Wherever a method is named below, the value is a machine-learned estimate of what it would give, not a calculation or measurement. Some random noise has been added.

ML-predicted r²SCAN puts the work of adhesion (energy per area to part the interface into relaxed surfaces, leaving the impurity where the energy is lower) for Al(111)/calcium hexaboride-type LaB₆(111) with 9.0 atoms of Cr per square nanometre between film and substrate (remark: not checked against measurements) at about 2.67 J m⁻².
Property: work of separation; system: Pb(111) deposited over C at 1.50 monolayer coverage on rutile-type MgF₂(110) (remark: not checked against measurements); ML-predicted r²SCAN value: about 0.2 J m⁻².
Here the complex binding energy (neutral pair from neutral constituents, positive = bound) for Ba on Si's site next to Pd on Si's site in 3C-SiC (F-43m) is given by ML-predicted HSE06 as about 0.9 eV.
In ML-predicted r2SCAN+rVV10, the relaxed work of separation (cost per unit area of detaching the film, with the impurity on the more favourable face) associated with an interface holding 6.1e14 H atoms per square centimetre between Tl(0001) and HfO₂(210) (polar orthorhombic hafnia type) (remark: this method failed a lab check: a work of adhesion's change between two substrates) is 0.60 J m⁻².
ML-predicted r²SCAN interface segregation energy (referenced to the dopant inside the semiconductor, negative if the best interface site attracts it) for the Fe_i defect at an interface site in the Os (hcp)/Si(100) stack (remark: an idealized interface): about -1.9 eV.
The value we adopt for the ML-predicted r2SCAN+rVV10 relaxed work of separation of TiN(001) deposited over 13.7 Ti atoms per square nanometre on TaN-terminated ε-Fe2N-type Ta₂N(112̄1) (remark: this method has passed no lab check, and failed one on pairs that react) is 3.3 J m⁻².
The ML-predicted r²SCAN number for the interfacial segregation energy of the TaB₂ (AlB2 type)/SiGe(110) interface with an extra Fe atom between lattice sites (remark: an idealized interface) is -2.10 eV.
